ML-r2SCAN+rVV10 predicts that a (101̄1) slab of LuSe₃ (P6₃/mmc) has a work function φ of 5.3 eV.
ML-r2SCAN+rVV10 with HSE06 band edges gives a SiO₂(101) (P4₁2₁2)/HfSiO₄(101) stack a valence-band offset (SiO₂ minus HfSiO₄) of -0.7 eV.
ML-r²SCAN predicts that a (110) slab of Ca₃Sc₂N₄ (C2/c) (from the bulk band edges) has an ionization energy of 2.8 eV.
ML-r²SCAN gives YPd₅Te (P4/mmm) a shear modulus of 33 GPa.
ML-HSE06 predicts that Bi-site Pb in LaBi₃Se₆ (P2₁/m) (remark: further charges may be stable) has a (-/0) charge transition level above the VBM of 0.1 eV.
ML-r²SCAN gives Cu₆₉N₃₁ glass (remark: a learned potential made the glass; the modulus is about 15% above a fully relaxed glass's) a Young's modulus (Y) of 61 GPa.
ML-r2SCAN+rVV10 gives Zn₀.₄₃Ga₀.₁₉Hf₀.₂Mg₀.₁₈O₁.₂₉₅ glass (remark: a learned potential made the glass) a gravimetric density of 6.1 g/cm^3.
ML-r²SCAN gives RaPo2O3(TeO3) (R3) an E_f of -1.4 eV/atom.
ML-HSE06 + SOC gives an AlGaAs (Al content 81.25%)/AlAsSb (Sb content 25%) heterostructure, pseudomorphic on InP(110) (remark: this method failed a lab check) a valence-band offset (Al₀.₈₁₂₅Ga₀.₁₈₇₅As minus AlAs₀.₇₅Sb₀.₂₅) of -0.2 eV.
ML-HSE06 gives Be₂MnIn₃S₈ (C2/m) a high-frequency dielectric constant ε_∞ of 7.6.
ML-r²SCAN predicts that PdTeO₄ (Pbcn) has an electron effective mass m* of 0.8 m_e.
ML-r2SCAN and r2SCAN+rVV10 gives HfP₂O₆F₂ (P3̄m1) a high-frequency dielectric constant ε_∞ of 2.6.